Estimates for ideal, clean interfaces

tetragonal Hf$_2$Si(101) on a cubic LuRh$_2$(100) substrate by estimated r2SCAN+rVV10 -> work of interfacial separation 4.28 J m-2